| Formula | Symmetry | Functional | Hole eff. mass [m0] |
|---|---|---|---|
| RbBrCl6 | C2/m | ML-r2SCAN+rVV10 | 2.17 |
| Fr2TlScF6 | Fm-3m | ML-r2SCAN meta-GGA | 1.32 |
| CaC12N2H10Br2 | P-1 | ML-r2SCAN+rVV10 | 3.3 |
| C8H10MnCl2N4 | I4/mcm | ML-r2SCAN+rVV10 | 13.5 |
| Cu4WO5 | Cm | ML-r2SCAN meta-GGA | 4.8 |
| Ca2NpPu2S6 | C2/m | ML-r2SCAN+rVV10 | 3.22 |
| Ca2CdCl6 | C2/m | ML-r2SCAN+rVV10 | 2.36 |
| RbAcSeBr2 | P4/nmm | ML-r2SCAN meta-GGA | 2.95 |
| Rb2TbGaSe5 | C2/m | ML-r2SCAN+rVV10 | 1.21 |
| NaV2PO8 | C2/m | ML-r2SCAN meta-GGA | 2.81 |
| GeSb4Te7 | P-3m1 | ML-r2SCAN+rVV10 | 0.144 |
| NaMgH2BP2O9 | P2_1/c | ML-r2SCAN+U | 11.7 |